Machine-learning estimates, not calculations

* orthorhombic KO(110) with a cubic ScPd₃(110) overlayer: estimated r2SCAN+rVV10 (remark: this method failed a lab check: work of separation) work per unit area to separate the interface into two free surfaces 1.01 J/m2
* body-centered tetragonal In(101) with a tetragonal W₂B(101) overlayer: estimated r2SCAN+rVV10 work per unit area to separate the interface into two free surfaces 2.84 J/m2
* Pnnm Ti2Se(110) on Cmcm SrSn(111): estimated r2SCAN+rVV10 work per unit area to separate the interface into two free surfaces 1.83 J/m2
* rhombohedral HgIn(112̄0) with a monoclinic Ni₃Sn₄(001) overlayer: estimated r2SCAN+rVV10 work per unit area to separate the interface into two free surfaces 1.46 J/m2